Estimated by a model fitted to DFT

Crystal; Method; Remark; Ideal work of separation [J m-2]
P6₃/mmc Ti₂AlN(0001)/P6/mmm ThNi₂(0001); estimated r2SCAN+rVV10; -; 5.03
R3̄c Zr₃O(101̄1)/Pm3̄m ScPt₃(100); estimated r2SCAN+rVV10; -; 4.75
P6₃/mmc Ti₂AlC(0001)/F4̄3m AgI(111)B; estimated r2SCAN+rVV10; this method failed a lab check: work of separation; 2.58
P6/mmm MgB₂(101̄1)/R3̄c Ga₂O₃(0001); estimated r2SCAN+rVV10; this method failed a lab check: work of separation; 1.91
Pnma TiB(101) on Pm-3n Nb3Pt(110); estimated r2SCAN+rVV10; -; 5.36
P6₃/mmc Ti₂GaN(0001)/R3̄m Ca₂Pt₃O₈(0001); estimated r2SCAN+rVV10; this method failed a lab check: work of separation; 7.85
Fm3̄m NdTe(100)/Pm3̄m LaSn₃(100); estimated r2SCAN+rVV10; -; 1.18
P6/mmm YCu₅(101̄0)/Cmcm SrSn(001); estimated r2SCAN+rVV10; -; 1.64
P6₃/mmc Ru(101̄1)/F4̄3m ZnS(100); estimated r2SCAN+rVV10; this method failed a lab check: work of separation; 2.49
Pm-3n Nb3Pt(111) on P4/mmm CoPt(101); estimated r2SCAN+rVV10; -; 4.07
Pm3̄m FeCo(110)/I4/mmm Sr₃Ti₂O₇(001); estimated r2SCAN+rVV10; this method failed a lab check: work of separation; 0.86
I4/mmm In(001) on Fm-3m Au(100); estimated r2SCAN+rVV10; -; 2.04
I4/mcm RbN₃(112)/P4̄m2 InGaAs₂(001) [zincblende (100)]; estimated r2SCAN+rVV10; -; 0.53
Ibam Ba₂ZnBi₂(010)/I4/mcm Ba₃SiO₅(001); estimated r2SCAN+rVV10; -; 0.79
F4̄3m GaAs(100)/Fm3̄m CeO₂(110); estimated r2SCAN+rVV10; -; 1.45
Fm3̄m TaN(100)/P6/mmm BaAg₅(0001); estimated r2SCAN+rVV10; -; 1.46
P6/mmm TaB2(10-11) on Fddd SrN6(011); estimated r2SCAN+rVV10; this method failed a lab check: work of separation; 0.68
Pm-3n W(111) on P4/mmm FePd(101); estimated r2SCAN+rVV10; -; 4.31
Im-3m Cs(110) on Fm-3m CeO2(110); estimated r2SCAN+rVV10; this method failed a lab check: work of separation; 0.85
Ibam SiSe₂(110)/P4̄m2 AlInAs₂(001) [zincblende (100)]; estimated r2SCAN+rVV10; -; 0.29
P6̄m2 MoC(101̄1)/Pnma MgB₄(100); estimated r2SCAN+rVV10; this method failed a lab check: work of separation; 3.11
Pnma Nb2C(201) on Pm-3m Ti3InN(100); estimated r2SCAN+rVV10; -; 4.61
I4/mcm SrS₂(112)/I4̄2d AgAlS₂(101); estimated r2SCAN+rVV10; -; 1.08
R3̄ ZnPtF₆(011̄2)/Pcca BiGaO₃(010); estimated r2SCAN+rVV10; -; 0.41